Estimates, from a fitted model

ML-estimated polycrystalline bulk modulus [gigapascals]
Fe<sub>4</sub>Rh<sub>2</sub>O<sub>9</sub> | 200
Nb<sub>3</sub>H<sub>6</sub>I<sub>3</sub>N<sub>2</sub> (R3c, rhombohedral) | 28.1
LaAgBi<sub>0.2</sub>Sb<sub>1.8</sub> | 70
YZrCuSi2 | 111
Mn<sub>0.8</sub>Fe<sub>0.2</sub>CoGe (P6<sub>3</sub>/mmc, hexagonal) | 139
Ga<sub>4</sub>Bi<sub>2</sub>S<sub>9</sub> | 32.8
Co<sub>5</sub>SiB<sub>2</sub> | 225
ZnN2 | 80
SbS | 26.8
LaPbBrO<sub>2</sub> (I4/mmm, tetragonal) | 52
Sr2Si9PdW3O27 | 83
CaO<sub>2</sub> | 109
CsLi<sub>4</sub>CoCl<sub>3</sub>O<sub>2</sub> | 30.0
P<sub>2</sub>Te<sub>3</sub> | 27.5
AlGa2B2Ir5 | 264
CeTlRu | 82
Bi2Mo2C (P63/mmc) | 84
Cr<sub>3</sub>Ge<sub>2</sub> | 116
Cr0.5CaSc0.5F5 | 70
Mg2ZrO4 (Fddd) | 144
YFeCo<sub>2</sub>H<sub>9</sub> | 83
Sb<sub>0.34</sub>Pd<sub>0.66</sub>Se<sub>2</sub> | 35.6
CaRu<sub>2</sub>Rh<sub>2</sub> | 175
YFe4As12 | 123
AgTa<sub>4</sub>Au | 202
Ho<sub>2</sub>Se<sub>2.54</sub>O<sub>0.46</sub> | 78
KTb<sub>3</sub>MgH<sub>12</sub> | 50
CsCu<sub>3</sub>O<sub>12</sub>W<sub>4</sub> | 136
Ba<sub>0.77</sub>La<sub>0.23</sub>FeO<sub>2.9</sub> | 143
CuFe2Se3 | 38.3
Ba<sub>2</sub>Cu<sub>2</sub>TiSe<sub>2</sub>O<sub>2</sub> | 65
Ge<sub>8</sub>H<sub>8</sub>Cu<sub>3</sub>Li<sub>2</sub>O<sub>16</sub> | 39.5